| Formula | Symmetry | Theory | Distance to the next valence band of its spin [eV] |
|---|---|---|---|
| SrCaCr(PO4)2 | Pna2_1 | ML-r2SCAN+U | 0.000 |
| YCoF7 | P2_1/c | ML-r2SCAN+U | 0.000 |
| RbKCeCl6 | P-31c | ML-r2SCAN+rVV10 | 0.000 |
| SrGdAgSe2S | Cmcm | ML-r2SCAN+rVV10 | 0.017 |
| MoZn(SeO3)2 | P2_1/c | ML-r2SCAN | 0.006 |
| Cs2Co2FeO4 | P-1 | ML-r2SCAN+U | 0.070 |
| Na2MnNpCl8 | P2/m | ML-r2SCAN+U+rVV10 | 0.133 |
| RbPuBr5 | C2/c | ML-r2SCAN+rVV10 | 0.028 |